compound	space group	case	theory	surface energy [J/m²]
CuGaTeS	Cc	(22-3) surface	ML-r²SCAN+rVV10	0.6